| crystal | method | remark | Φ_Bn [eV] |
|---|---|---|---|
| I4/mmm MoSi2(110) on R-3c Ga2O3(0001) | ML-r2SCAN+rVV10 with HSE06 band edges | this method failed a lab check | 1.21 |
| ScAlN2 (010) [wurtzite (10-10)] covered by NbPd3 (001) | ML-r2SCAN+rVV10 with HSE06 band edges | this method failed a lab check | 1.66 |